Surrogate-model predictions

{"compound": "ZrO₂", "space_group": "P4₂/nmc", "system": "interstitial W diffusion, tetragonal, q = +4", "method": "ML-r²SCAN", "migration barrier [eV]": 2.54}
{"compound": "LiTaO3", "space_group": "R3c", "system": "Te migration by the vacancy mechanism, rhombohedral, on O's site, paired with a vacancy of O, charge 0", "method": "surrogate r²SCAN", "migration barrier [eV]": 3.62}
{"compound": "ZnTe", "space_group": "F-43m", "system": "interstitial Zr diffusion, zinc-blende, q = 0", "method": "ML-predicted HSE", "migration barrier [eV]": 1.42}
{"compound": "Si", "space_group": "Fd-3m", "system": "interstitial Ge diffusion, diamond-cubic, q = -2", "method": "surrogate HSE", "migration barrier [eV]": 0.84}
{"compound": "GeO2", "space_group": "P3121", "system": "C migration by the interstitial mechanism, α-quartz, charge -2", "method": "estimated r²SCAN", "migration barrier [eV]": 1.95}
{"compound": "Cu₂O", "space_group": "Pn-3m", "system": "interstitial Hf diffusion, cuprite, q = +2", "method": "ML-estimated r²SCAN", "migration barrier [eV]": 1.15}
{"compound": "InGaZnO₄", "space_group": "P2/m", "system": "interstitial Co diffusion, ordered crystalline, q = +3", "method": "surrogate HSE", "migration barrier [eV]": 1.17}
{"compound": "InP", "space_group": "F-43m", "system": "v_{In}-mediated Nb_{In} diffusion, zinc-blende, q = -1", "method": "estimated r²SCAN", "migration barrier [eV]": 1.79}
{"compound": "GaP", "space_group": "F-43m", "system": "Ca migration by the interstitial mechanism, zinc-blende, charge +2", "method": "ML-estimated HSE", "migration barrier [eV]": 1.42}
{"compound": "MoS₂", "space_group": "P6₃/mmc", "system": "interstitial vanadium diffusion, bulk 2H, q = 0", "method": "ML-estimated r²SCAN", "migration barrier [eV]": 1.38}
{"compound": "In2O3", "space_group": "Ia-3", "system": "Ge migration by the interstitial mechanism, bixbyite, charge +2", "method": "ML-predicted HSE", "migration barrier [eV]": 1.42}
{"compound": "SiC", "space_group": "P6₃mc", "system": "v_{C}-mediated Na_{C} diffusion, 4H, q = +1", "method": "estimated r²SCAN", "migration barrier [eV]": 4.63}